Machine-learning estimates, not calculations

1. zinc-blende ZnTe(110) covered by cubic MgRh₂O₄(110): estimated r²SCAN+rVV10 interfacial work of separation 1.52 J m-2
2. Mg(0001)/Ta-terminated TaN(0001) (tungsten carbide structure) stack: estimated r²SCAN+rVV10 (remark: this method has passed no lab check, and failed one on pairs that react) interfacial work of separation 2.94 J m-2
3. kesterite Cu₂ZnSnS₄(100) covered by hexagonal YGa₂(101̄1): estimated r²SCAN+rVV10 (remark: this method failed a lab check: work of separation) interfacial work of separation 1.58 J m-2
4. tetragonal Zr₃GeO₈(101) covered by monoclinic HfZrO₄(102) [ferroelectric hafnia (210)]: estimated r²SCAN+rVV10 interfacial work of separation 3.03 J m-2
5. Cu(001) on CaTiO3(100) (orthorhombic perovskite structure): estimated r²SCAN+rVV10 (remark: this method failed a lab check: a work of adhesion's change between two substrates) interfacial work of separation 1.05 J m-2
6. cubic YPd₃(100) covered by cubic MgAu(110): estimated r²SCAN+rVV10 interfacial work of separation 2.75 J m-2
7. C2/m Nb6C5(021) on P42/mnm IrO2(110): estimated r²SCAN+rVV10 interfacial work of separation 3.66 J m-2
8. Be(0001)/HfN(110) (rock salt type) stack: estimated r²SCAN+rVV10 (remark: this method has passed no lab check, and failed one on pairs that react) interfacial work of separation 2.89 J m-2
9. rhombohedral B₁₃C₂(011̄5) covered by hexagonal Ta₄AlC₃(0001): estimated r²SCAN+rVV10 interfacial work of separation 4.47 J m-2
10. orthorhombic ZrGe₂(010) covered by A15 Nb₃Au(111): estimated r²SCAN+rVV10 interfacial work of separation 3.65 J m-2
11. trigonal BaMg₂P₂(0001) covered by cubic TaN(100): estimated r²SCAN+rVV10 (remark: this method failed a lab check: work of separation) interfacial work of separation 1.17 J m-2
12. orthorhombic Ge₂ON₂(110) covered by tetragonal CuMnAs(001): estimated r²SCAN+rVV10 (remark: this method failed a lab check: work of separation) interfacial work of separation 2.1 J m-2